ML-r²SCAN+U predicts that Sr4CrTaO8 in No. 65 has an average electron effective mass of 0.9 m₀. ML-HSE06 predicts that a N(B) center in Sc7BN8 in No. 8 (remark: further charges may be stable) has a (+1/0) level relative to the valence band maximum of 0.6 eV.